Estimated by a model fitted to DFT

ML-estimated r2SCAN gives N on Ni moving with a neighbouring V_Ni in NiSi (orthorhombic) a long-range migration barrier of 1.98 eV.
ML-estimated r2SCAN gives P hopping via vacancies in SiO2 (space group P3221) (α-quartz, on O's site, paired with a vacancy of O, charge -1) a kinetic barrier to long-range diffusion of 4.84 eV.
estimated r2SCAN gives interstitially diffusing W [+2] in In2O3 (bixbyite) a long-range migration barrier of 1.88 eV.
ML-r2SCAN gives interstitial Sn diffusion in ZrO2 (space group P42/nmc) (tetragonal, charge 0) a migration barrier of 1.26 eV.